Values estimated by a neural network for possibly hypothetical materials (not first-principles results):

According to ML-DFT (r2SCAN), Mn3BaS4 in Pnma has a total (electronic + ionic) dielectric constant of 11.8.
According to ML-DFT (r2SCAN), GeMn2O6 in Cc has a total (electronic + ionic) dielectric constant of 16.7.
According to ML-DFT (r2SCAN), Bi2NiCr3ZnO14 in P4/mbm has a total (electronic + ionic) dielectric constant of 21.2.
According to ML-DFT (r2SCAN), LiAsO3 in R3c has a total (electronic + ionic) dielectric constant of 15.2.
According to ML-r²SCAN+U and HSE06, V4CaO10 in C2/c has a total (electronic + ionic) dielectric constant of 11.1.
At the ML-r²SCANh level, ZrMgY2O6 in R3 shows a total (electronic + ionic) dielectric constant of 15.9.
At the ML-DFT (r2SCAN) level, PdCa7Sr8O16 in P-1 shows a total (electronic + ionic) dielectric constant of 17.2.
At the ML-DFT (r2SCAN) level, HgCu2GeS4 in I-42m shows a total (electronic + ionic) dielectric constant of 15.3.
According to ML-r²SCAN+U, PaVO5 in P21/c has a total (electronic + ionic) dielectric constant of 17.6.
According to ML-DFT (r2SCAN), Sm2BaO4 in Fd-3m has a total (electronic + ionic) dielectric constant of 15.5.
According to ML-r²SCAN and HSE06, Be3CoSe4 in I-42m has a total (electronic + ionic) dielectric constant of 7.9.
At the ML-r²SCAN+U and HSE06 level, Mg2CdS3 in Cmc21 shows a total (electronic + ionic) dielectric constant of 6.9.
According to ML-r²SCAN+U, with HSE06's ε∞, InMn(CO3)2 in R-3 has a total (electronic + ionic) dielectric constant of 10.0.
At the ML-r²SCAN and r²SCAN+rVV10 level, AlInBaTe4 in P4/nbm shows a total (electronic + ionic) dielectric constant of 10.3.
At the ML-DFT (r2SCAN) level, LaCaAsTe in P42/mmc shows a total (electronic + ionic) dielectric constant of 21.4.
According to ML-r²SCAN+U and HSE06, NiTi4P6O24 in R-3 has a total (electronic + ionic) dielectric constant of 11.7.
According to ML-r²SCAN+U and HSE06, Na2SrU2O7 in P-42c has a total (electronic + ionic) dielectric constant of 18.8.
According to ML-r²SCAN+U and HSE06, VMgAs2O7 in P21/c has a total (electronic + ionic) dielectric constant of 8.1.
At the ML-r²SCAN+U, with HSE06's ε∞ level, Ni2SrO3 in Cmmm shows a total (electronic + ionic) dielectric constant of 13.3.
According to ML-r²SCAN+rVV10, Mn2CaF6 in P42/mnm has a total (electronic + ionic) dielectric constant of 7.1.
At the ML-r²SCAN and HSE06 level, UCu2Sr2Se5 in I4/mcm shows a total (electronic + ionic) dielectric constant of 16.8.
According to ML-DFT (r2SCAN), TaInBa4O8 in R3m has a total (electronic + ionic) dielectric constant of 23.1.
According to ML-DFT (r2SCAN), Cs3Fe3Se2O4 in P3m1 has a total (electronic + ionic) dielectric constant of 9.0.
According to ML-r²SCAN+U and HSE06, MoYBa2O6 in C2/m has a total (electronic + ionic) dielectric constant of 35.5.